# A fitted model's guesses for real and hypothetical materials

Within ML-r²SCAN, Rb₄CoH₆ (space group P4/mnc, No. 128) is found to have an interband ε2 (2 eV) of 0.487. Within ML-r²SCAN, Zr2Ir2Al (space group Immm) is found to have an interband ε2 (2 eV) of 13.4. MoMnPd4 (space group F-43m) was studied in ML-r²SCAN, where its interband ε2 (2 eV) equals 31.0. Within ML-r²SCAN, Ta₅Co (space group C2/m, No. 12) is found to have an interband ε2 (2 eV) of 26.1. Ti₂ZnFe₃CoMo (space group P3̄m1, No. 164) was studied in ML-r²SCAN, where its interband ε2 (2 eV) equals 24.9. NbRh₅Sc₆ (space group Immm, No. 71) was studied in ML-r²SCAN, where its interband ε2 (2 eV) equals 12.7. La₂AlN₂ (space group I4/mmm, No. 139) was studied in ML-r²SCAN, where its interband ε2 (2 eV) equals 5.77. Within ML-r²SCAN, Yb₃Zr₅Ti₆Zn₄Sn₅ (space group C2, No. 5) is found to have an interband ε2 (2 eV) of 20.0. V₇Ga₆Fe₁₄Se₉ (space group P2/m, No. 10) was studied in ML-r²SCAN, where its interband ε2 (2 eV) equals 19.5. Within ML-r²SCAN, La₂CoIr₃As₄ (space group P4̄m2, No. 115) is found to have an interband ε2 (2 eV) of 13.6. Within ML-r²SCAN, InNi₃₂Au₃ (space group I4/mmm, No. 139) is found to have an interband ε2 (2 eV) of 18.7. LaNbGaC (space group P6̄m2, No. 187) was studied in ML-r²SCAN, where its interband ε2 (2 eV) equals 18.0.